Surrogate-model predictions

[estimated r2SCAN+rVV10] orthorhombic Hf3AlN (021)/tetragonal titanium diantimonide (101): work of interfacial separation = 2.8 J m⁻²
[estimated r2SCAN+rVV10] orthorhombic ruthenium diboride (110)/cubic Ca3BiN (110) (remark: this method failed a lab check: work of separation): work of interfacial separation = 1.4 J m⁻²
[estimated r2SCAN+rVV10] trigonal Ni2In3 (10-10)/triclinic calcium pyrovanadate (001) (remark: this method failed a lab check: work of separation): work of interfacial separation = 1 J m⁻²
[estimated r2SCAN+rVV10] cubic zirconium nitride (100)/tetragonal CdZnTe2 (001) [zincblende (100)] (remark: this method failed a lab check: work of separation): work of interfacial separation = 1.1 J m⁻²
[estimated r2SCAN+rVV10] rhombohedral Bi2Te2S (0001)/trigonal selenium (10-10): work of interfacial separation = 0.2 J m⁻²
[estimated r2SCAN+rVV10] orthorhombic vanadium monoboride (001)/tetragonal dicobalt boride (101): work of interfacial separation = 5.7 J m⁻²
[estimated r2SCAN+rVV10] hexagonal niobium diselenide (0001)/rhombohedral SrSn2As2 (0001): work of interfacial separation = 0.4 J m⁻²
[estimated r2SCAN+rVV10] tetragonal silver aluminum sulfide (110)/rhombohedral RbTmS2 (10-11): work of interfacial separation = 0.6 J m⁻²
[estimated r2SCAN+rVV10] Fm-3m Pd(100) on I-42d AgAlS2(103) (remark: this method failed a lab check: work of separation): work of interfacial separation = 2.2 J m⁻²
[estimated r2SCAN+rVV10] hexagonal Hf5Si3 (10-10)/tetragonal TiGa3 (001): work of interfacial separation = 3.7 J m⁻²
[estimated r2SCAN+rVV10] Pm-3m CoAl(111) on I41/a SrZnF4(112) (remark: this method failed a lab check: work of separation): work of interfacial separation = 1.6 J m⁻²
[estimated r2SCAN+rVV10] orthorhombic Ag3Sn (100)/orthorhombic SrSn (001): work of interfacial separation = 1.2 J m⁻²
[estimated r2SCAN+rVV10] monoclinic Nb6C5 (110)/hexagonal strontium (0001): work of interfacial separation = 2.2 J m⁻²
[estimated r2SCAN+rVV10] Fm-3m CaSe(100) on P-43n Ag3PO4(100): work of interfacial separation = 1.3 J m⁻²
[estimated r2SCAN+rVV10] body-centered cubic tungsten (100)/fcc copper (110): work of interfacial separation = 4.3 J m⁻²
[estimated r2SCAN+rVV10] face-centered cubic rhodium (110)/CsCl-type TiRe (111): work of interfacial separation = 6.2 J m⁻²
[estimated r2SCAN+rVV10] hexagonal dihafnium sulfide (0001)/pyrite-type palladium diantimonide (111): work of interfacial separation = 3.6 J m⁻²
[estimated r2SCAN+rVV10] I41/amd Mo2N(101) on I-4 Ti3Ge(110): work of interfacial separation = 4.4 J m⁻²
[estimated r2SCAN+rVV10] Pnma Co2Si(101) on R-3m RbSmSe2(10-14) (remark: this method failed a lab check: work of separation): work of interfacial separation = 1.5 J m⁻²
[estimated r2SCAN+rVV10] cubic yttrium dihydride (110)/tetragonal MnIr (110): work of interfacial separation = 2.6 J m⁻²
[estimated r2SCAN+rVV10] hexagonal molybdenum ditelluride (0001)/matlockite-type lead fluorobromide (001): work of interfacial separation = 0.3 J m⁻²
[estimated r2SCAN+rVV10] B2 LiTl (111)/trigonal silicon ditelluride (0001): work of interfacial separation = 1.1 J m⁻²
[estimated r2SCAN+rVV10] tetragonal Ir3Si (001)/rhombohedral calcium cyanamide (01-12) (remark: this method failed a lab check: work of separation): work of interfacial separation = 1 J m⁻²
[estimated r2SCAN+rVV10] cubic Laves phase MgCu2 (100)/body-centered cubic tantalum (100): work of interfacial separation = 3.5 J m⁻²